# Machine-learning estimates for real and hypothetical materials

The (110) surface of Ra3Bi2O (radium bismuth oxide) (Cmcm) was studied in ML-r²SCAN+rVV10, where its surface energy equals 0.53 J/m^2. Within ML-r²SCAN, the (0001) surface of LiCaNi6Sb10 (lithium calcium nickel antimonide) (R-3m) is found to have a surface energy of 0.44 J/m^2. The (210) surface of In2HgSiP4 (Pc) was studied in ML-r²SCAN+rVV10, where its surface energy equals 0.78 J/m^2. Within ML-r²SCAN, the (310) surface of NbHfSrNaO6 (F-43m) is found to have a surface energy of 1.34 J/m^2.